Surrogate-model predictions for materials that may not exist

YNi2B2C (No. 139), interchange of one B atom and one Ni atom, charge: 0 | ML-DFT-r2SCAN | formation energy of a close antisite pair: 2.48 eV
InAlAs (81.25% In)/In0.4375Al0.5625As0.8125Sb0.1875 heterojunction, strained to GaSb (001) | ML-HSE06 + spin-orbit coupling (remark: this method failed a lab check) | conduction band lineup (second layer measured from the first layer): 0.47 eV
LiGaWTeO8 (No. 3) | ML-DFT-HSE06 | estimated E_gap: 4.17 eV
Sr2Ca8Te5S5 (No. 12), (101) slab, from the bulk band edges | ML-r2SCAN+rVV10 | ionization energy: 4.53 eV